Machine-learning estimates, not calculations

With ML-r²SCAN+rVV10, we obtain for a film of cubic NbN (100) on rhombohedral Mo3Te4 (10-11) a work per unit area to separate the interface into two free surfaces of 1.32 J/m².
With ML-r²SCAN+rVV10, we obtain for a film of orthorhombic TiGe2 (111) on cubic RbCl (110) (remark: this method failed a lab check: work of separation) a work per unit area to separate the interface into two free surfaces of 0.26 J/m².
With ML-r²SCAN+rVV10, we obtain for a film of tetragonal AgInS2 (101) on cubic TiNiSn (110) a work per unit area to separate the interface into two free surfaces of 1.94 J/m².
With ML-r²SCAN+rVV10, we obtain for P63/mmc Ti(10-10) on Pm-3m CoAl(110) a work per unit area to separate the interface into two free surfaces of 4.55 J/m².
Calculations on a film of hexagonal MoP (10-10) on rhombohedral NiS (11-20) with ML-r²SCAN+rVV10 yield a work per unit area to separate the interface into two free surfaces of 1.55 J/m².
Calculations on a film of cubic Ag (111) on tetragonal Ba2ZnN2 (001) with ML-r²SCAN+rVV10 (remark: this method failed a lab check: work of separation) yield a work per unit area to separate the interface into two free surfaces of 0.89 J/m².
With ML-r²SCAN+rVV10, we obtain for Pt (111)/W-terminated W2B (001) (CuAl2 type) (remark: this method has passed no lab check, and failed one on pairs that react) a reversible work per unit area to separate the interface into two free surfaces of 6.25 J/m².
With ML-r²SCAN+rVV10, we obtain for Pmmn TaNi3(001) on Cmcm Ca3VN3(001) (remark: this method failed a lab check: work of separation) a work per unit area to separate the interface into two free surfaces of 2.46 J/m².
Calculations on Pnma NiGe(001) on Pnma BaCu2Se2(100) with ML-r²SCAN+rVV10 (remark: this method failed a lab check: work of separation) yield a work per unit area to separate the interface into two free surfaces of 1.73 J/m².
With ML-r²SCAN+rVV10, we obtain for a film of hexagonal MnAs (10-10) on hexagonal Os (10-11) a work per unit area to separate the interface into two free surfaces of 3.46 J/m².
With ML-r²SCAN+rVV10, we obtain for a film of cubic LiTl (100) on tetragonal MoSi2 (001) a work per unit area to separate the interface into two free surfaces of 1.76 J/m².
With ML-r²SCAN+rVV10, we obtain for a film of cubic LaZn (110) on cubic Na (110) a work per unit area to separate the interface into two free surfaces of 0.76 J/m².
With ML-r²SCAN+rVV10, we obtain for a film of hexagonal ThNi2 (10-10) on cubic PtIn2 (111) a work per unit area to separate the interface into two free surfaces of 2.75 J/m².
With ML-r²SCAN+rVV10, we obtain for P4/nmm LaOF(101) on R-3m Ba2PCl(01-12) a work per unit area to separate the interface into two free surfaces of 0.32 J/m².
Calculations on a film of TiSi2 (001) [Cmcm] on rhombohedral RbDyO2 (10-11) with ML-r²SCAN+rVV10 (remark: this method failed a lab check: work of separation) yield a work per unit area to separate the interface into two free surfaces of 1.26 J/m².
With ML-r²SCAN+rVV10, we obtain for a film of tetragonal MoO2 (100) on orthorhombic SrCaGe (001) (remark: this method failed a lab check: work of separation) a work per unit area to separate the interface into two free surfaces of 1.6 J/m².
Calculations on Mg (0001)/MgF2 (101) (rutile type) with ML-r²SCAN+rVV10 (remark: this method failed a lab check: a work of adhesion's change between two substrates) yield a reversible work per unit area to separate the interface into two free surfaces of 0.49 J/m².
Calculations on La(001) on TiO2(101) (anatase structure) with ML-r²SCAN+rVV10 (remark: this method failed a lab check: a work of adhesion's change between two substrates) yield a reversible work per unit area to separate the interface into two free surfaces of 2.08 J/m².
Calculations on a film of trigonal PdTe2 (0001) on hexagonal Sc2O2S (0001) with ML-r²SCAN+rVV10 (remark: this method failed a lab check: work of separation) yield a work per unit area to separate the interface into two free surfaces of 0.29 J/m².
With ML-r²SCAN+rVV10, we obtain for Pm-3m ThTe(110) on P-43m Cu3NbSe4(110) (remark: this method failed a lab check: work of separation) a work per unit area to separate the interface into two free surfaces of 1.21 J/m².
Calculations on a film of orthorhombic MgB4 (100) on hexagonal LaSeF (0001) with ML-r²SCAN+rVV10 yield a work per unit area to separate the interface into two free surfaces of 1.09 J/m².
With ML-r²SCAN+rVV10, we obtain for Nb (110)/MoSi2 (110) (molybdenum disilicide type) (remark: this method has passed no lab check, and failed one on pairs that react) a reversible work per unit area to separate the interface into two free surfaces of 4.43 J/m².
Calculations on Hf(0001) on TiO2-ended BaTiO3(001) (cubic perovskite structure) with ML-r²SCAN+rVV10 (remark: this method failed a lab check: a work of adhesion's change between two substrates) yield a reversible work per unit area to separate the interface into two free surfaces of 3.3 J/m².
Calculations on a film of cubic ScPd3 (111) on orthorhombic NdBO3 (011) with ML-r²SCAN+rVV10 (remark: this method failed a lab check: work of separation) yield a work per unit area to separate the interface into two free surfaces of 1.55 J/m².
With ML-r²SCAN+rVV10, we obtain for a film of cubic Mo (110) on orthorhombic FeAl6 (100) a work per unit area to separate the interface into two free surfaces of 4.09 J/m².
With ML-r²SCAN+rVV10, we obtain for Rh (001)/Nb-terminated NbB2 (0001) (aluminium diboride type) (remark: this method has passed no lab check, and failed one on pairs that react) a reversible work per unit area to separate the interface into two free surfaces of 6.66 J/m².
Calculations on Au (001)/ZrO2 (001) (baddeleyite structure) with ML-r²SCAN+rVV10 (remark: this method failed a lab check: a work of adhesion's change between two substrates) yield a reversible work per unit area to separate the interface into two free surfaces of 0.86 J/m².
Calculations on a film of cubic LaSn3 (100) on cubic Pb (110) with ML-r²SCAN+rVV10 yield a work per unit area to separate the interface into two free surfaces of 1.18 J/m².
With ML-r²SCAN+rVV10, we obtain for Ga (010)/Mo2C (101) (ζ-Fe2N type) (remark: this method has passed no lab check, and failed one on pairs that react) a reversible work per unit area to separate the interface into two free surfaces of 3.03 J/m².
With ML-r²SCAN+rVV10, we obtain for a film of monoclinic AlNbO4 (001) on tetragonal La2O2Te (101) a work per unit area to separate the interface into two free surfaces of 0.62 J/m².
Calculations on a film of cubic TaN (100) on hexagonal Be (0001) with ML-r²SCAN+rVV10 yield a work per unit area to separate the interface into two free surfaces of 2.62 J/m².
With ML-r²SCAN+rVV10, we obtain for a film of cubic CsAu (110) on orthorhombic AlTaO4 (001) a work per unit area to separate the interface into two free surfaces of 0.52 J/m².